Estimates from a network trained on simulations for known or invented materials.

compound & space group & case & theory & ionization potential [eV] \\
\hline
TiMnO3(11-20) & R-3 & from the bulk band edges & ML-HSE06 hybrid DFT & 6.44 \\